Surrogate-model predictions

We ran surrogate r2SCAN+rVV10 on tetragonal zirconia-type ZrO$_{2}$(101) with an Al(001) overlayer (remark: this method failed a lab check: a work of adhesion's change between two substrates) and found that its interface separation energy is 0.87 J m-2.
We ran surrogate r2SCAN+rVV10 on HfSi(210) with an Os(0001) overlayer (remark: this method has passed no lab check, and failed one on pairs that react) and found that its interface separation energy is 4.63 J m-2.
When Nb$_{6}$C$_{5}$(021) on ZrMo$_{2}$(111) is calculated with surrogate r2SCAN+rVV10, the work of separation per unit area is 4.87 J m-2.
When Ti(0001) on Nd$_{2}$O$_{2}$S(0001) is calculated with surrogate r2SCAN+rVV10 (remark: this method failed a lab check: work of separation), the work of separation per unit area is 2.18 J m-2.
We ran surrogate r2SCAN+rVV10 on cubic C(100) on RuTe$_{2}$(100) and found that its work of separation per unit area is 2.36 J m-2.
When Tl2PtCl6(100) covered by PtS(101) is calculated with surrogate r2SCAN+rVV10, the work of separation per unit area is 0.76 J m-2.
When Zn(0001) on Ti2N(101) (anti-rutile structure) is calculated with surrogate r2SCAN+rVV10 (remark: this method has passed no lab check, and failed one on pairs that react), the interface separation energy is 2.53 J m-2.
We ran surrogate r2SCAN+rVV10 on Hf$_{2}$S(0001) on Nb$_{2}$Se(001) and found that its work of separation per unit area is 2.65 J m-2.